| Crystal | Symmetry | Method | Result |
|---|---|---|---|
| SrPt2SnAl | I4mm, #107 | ML-r2SCAN meta-GGA | reflectivity (650 nm) 64.8 % |
| Zn7Au | P4/mmm | ML-r2SCAN+rVV10 | E 51 GPa |